Properties predicted by machine learning for real and hypothetical materials (not first-principles results)

Ag4 Cl26 Mn5 Na3 Y3 in C2 by ML-r²SCAN+U+rVV10 -> electron effective mass 2.19 m_e